Pd2PtCu3 (Cmmm, #65); ML-r2SCAN; plasma frequency: 5.78 eV
Ba2Au3Ga (Pmm2, #25); ML-r2SCAN; plasma frequency: 3.76 eV
Fe2Pd6Ag (C2/m, #12); ML-r2SCAN; plasma frequency: 4.85 eV
Hf7Ta9V7Co14W (Fm-3m, #225); ML-r2SCAN; plasma frequency: 2.03 eV
Ca2Cu3Ga (P6_3/mmc, #194); ML-r2SCAN; plasma frequency: 3.82 eV
Ca4PdMo (P4_2mc, #105); ML-r2SCAN; plasma frequency: 2.30 eV
Ca2Al (Pnma, #62); ML-r2SCAN; plasma frequency: 2.18 eV
Sr11In4RhO8 (C2, #5); ML-r2SCAN; plasma frequency: 1.53 eV
full-Heusler Co2ZrSi; ML-r2SCAN; plasma frequency: 3.26 eV
CaLa2N2 (Immm, #71); ML-r2SCAN, from the Fermi surface; mean plasma frequency: 2.88 eV
Sc4Cu2C5 (Pmm2, #25); ML-r2SCAN; plasma frequency: 3.23 eV
Ba3ScIn3 (C2/m); ML-r2SCAN; plasma frequency: 1.60 eV
La8Cu2Zn (C2/m, #12); ML-r2SCAN; plasma frequency: 2.38 eV
SrCa2YAu4 (R-3m, #166); ML-r2SCAN; plasma frequency: 4.89 eV
Lu3Zn2Pd5Pt2 (P4_2/mnm, #136); ML-r2SCAN; plasma frequency: 3.75 eV
Y3NbNi8 (P-6); ML-r2SCAN; plasma frequency: 2.15 eV
Ca2GaSi3 (Fmmm, #69); ML-r2SCAN; plasma energy in r2SCAN: 4.60 eV
YAlZnPt (P3m1, #156); ML-r2SCAN; plasma frequency: 4.62 eV
Cr2PN (Pmmn, #59); ML-r2SCAN; plasma frequency: 1.67 eV
Mg5In2Ga2 (Cmce); ML-r2SCAN; plasma frequency: 5.08 eV
YbNiCu4 (F-43m, #216); ML-r2SCAN; plasma frequency: 3.81 eV
Ni4O7F (R-3m, #166); ML-r2SCAN+U; plasma frequency: 1.31 eV
Y12Fe6Zn (Im-3, #204); ML-r2SCAN; plasma frequency: 1.60 eV
Nb3PtRh10 (Cmmm, #65); ML-r2SCAN; plasma frequency: 4.91 eV